compound; theory; remark; work of separation [J/m²]
BaSe (100)/AlInP₂ (100) [zincblende (110)] interface; ML-r2SCAN+rVV10; this method failed a lab check; 0.5
Pm-3m VRh3(100) on Fm-3m Au(111), fit 3; ML-r2SCAN+rVV10; this method failed a lab check; 3.6
KI (100)/rhombohedral MoS₂ (0001) interface; ML-r2SCAN+rVV10; this method failed a lab check; 0.2
Fm-3m TiC(100) on F-43m SiGe(110); ML-r2SCAN+rVV10; this method failed a lab check; 1.8
Fm-3m HfN(100) on Pm-3m Ca3BiN(110); ML-r2SCAN+rVV10; this method failed a lab check; 0.8
Nb (110)/Nb₃N₅ (001) [Cmcm] interface; ML-r2SCAN+rVV10; this method failed a lab check; 3.8
LaCu₂ (0001)/KO (111) interface; ML-r2SCAN+rVV10; this method failed a lab check; 0.9
MgCu₂ (100)/SmSF (001) interface; ML-r2SCAN+rVV10; this method failed a lab check; 1.3
F-43m SiGe(110) on Pa-3 MgTe2(110); ML-r2SCAN+rVV10; this method failed a lab check; 1.1
P63/mmc MgMoN2(10-10) on R-3 Y6WO12(11-20); ML-r2SCAN+rVV10; this method failed a lab check; 1.5
AlInAs₂ (100) [zincblende (110)]/Er₂O₂Se (0001) interface, lattice match 2; ML-r2SCAN+rVV10; this method failed a lab check; 0.8
BaAg₅ (0001)/ZnGeP₂ (101) interface; ML-r2SCAN+rVV10; this method failed a lab check; 1.4
Zr₅Al₃C (0001)/Cr₃C₂ (001) interface, lattice match 2; ML-r2SCAN+rVV10; this method failed a lab check; 4.1
CrB (021)/LaMg (100) interface; ML-r2SCAN+rVV10; this method failed a lab check; 3.4
Bi₂Ru₂O₇ (111)/YOF (0001) interface; ML-r2SCAN+rVV10; this method failed a lab check; 0.7
t-HfO₂ (001)/Bi₂Te₃ (0001) interface; ML-r2SCAN+rVV10; this method failed a lab check; 0.3
LaFeO₃ (100)/SnO (001) interface; ML-r2SCAN+rVV10; this method failed a lab check; 0.5
VIr₃ (110)/cubic C (110) interface, lattice match 2; ML-r2SCAN+rVV10; this method failed a lab check; 5.3
AuSn (101̄0)/LaN (100) interface; ML-r2SCAN+rVV10; this method failed a lab check; 1.2
P63/mmc Zr(0001) on P4mm SnZrO3(100); ML-r2SCAN+rVV10; this method failed a lab check; 2.8
ScPt₃ (110)/BaSnO₃ (110) interface; ML-r2SCAN+rVV10; this method failed a lab check; 2.4
CuAu (110)/BaTe₂ (100) interface; ML-r2SCAN+rVV10; this method failed a lab check; 1.3
HfS₂ (0001)/HfRu (111) interface, lattice match 4; ML-r2SCAN+rVV10; this method failed a lab check; 2.0
PtTe (0001)/Sr₂Nb₂O₇ (010) interface; ML-r2SCAN+rVV10; this method failed a lab check; 0.4
P63/mmc WB2(0001) on I4/mmm Na4OI2(001), fit 2; ML-r2SCAN+rVV10; this method failed a lab check; 0.6
ScF₃ (100)/SrSnO₃ (010) interface; ML-r2SCAN+rVV10; this method failed a lab check; 1.7
MgSe (100)/PaN (111) interface; ML-r2SCAN+rVV10; this method failed a lab check; 1.6
Au (110)/GaP (110) interface; ML-r2SCAN+rVV10; this method failed a lab check; 1.5
4H SiC (112̄0)/Y₂SiO₅ (111̄) interface; ML-r2SCAN+rVV10; this method failed a lab check; 1.7
Mg₂NF (101)/LaNbO₄ (001) [P2₁/c] interface; ML-r2SCAN+rVV10; this method failed a lab check; 1.2
tetragonal YSi₂ (001)/FeAl₃Si₂ (001) interface; ML-r2SCAN+rVV10; this method failed a lab check; 2.4
NbIr₃ (111)/cubic ZnS (110) interface; ML-r2SCAN+rVV10; this method failed a lab check; 2.1